Q: What does ML-r²SCAN+U+rVV10 give for Zn₃Si₄O₁₀(OH)₂ (P1̄)?
A: The formation enthalpy is -2.4 eV/atom.

Q: What does ML-r²SCAN with HSE06 band edges give for Ni3Ge on AlSb(001) (remark: this method failed a lab check)?
A: The n-type SBH is 1.0 eV.

Task: estimate the ML-r²SCAN result for TiSi₃Ge₄Se₁₆ (P1̄).
Answer: CBM effective mass 2.5 m₀

Q: What does ML-r²SCAN give for a LaBiO₂Se(001) slab (Cmcm)?
A: The IP is 4.9 eV.

Q: What does ML-r²SCAN+U+rVV10 give for K₂Cu₅Si₄O₁₄ (P1̄)?
A: The formation enthalpy is -2.1 eV/atom.

Q: What does an ML model of a dielectric-dependent hybrid + SOC give for the YScO₃–AgNbO₃ heterointerface, pseudomorphic on Sr₀.₅Pb₀.₅HfO₃(001) (remark: this method failed a lab check)?
A: The conduction band offset (AgNbO₃ relative to YScO₃) is -3.3 eV.

Q: What does ML-r²SCAN+rVV10 give for ZnSnAs₂(110) on top of Cr₅B₃(001) (remark: this method failed a lab check)?
A: The work of separation is 3.2 J/m².

Q: What does ML-r²SCAN with HSE06 band edges give for a missing oxygen atom in double perovskite strontium iron niobate (I4/m) (at the defect's most favorable μ limit) (remark: further charges may be stable)?
A: The formation energy for EF in the middle of the band gap is -0.6 eV.